Machine-learning estimates, not calculations

HfO2 in Pca21, C(i) with charge 0, polar orthorhombic by ML-predicted HSE06 => long-range migration barrier 1.68 eV
Ga2O3 in C2/m, C migration by the interstitial mechanism, β-phase, charge -2 by ML-r2SCAN => hopping barrier for long-range diffusion 1.48 eV
ZrO2 in P21/c, Ru in interstitial configuration with charge 0, monoclinic by ML-predicted r2SCAN => hopping barrier for long-range diffusion 2.51 eV
AlN, Ge(i) in the -2 charge state, wurtzite by ML-estimated HSE06 => diffusion barrier 1.63 eV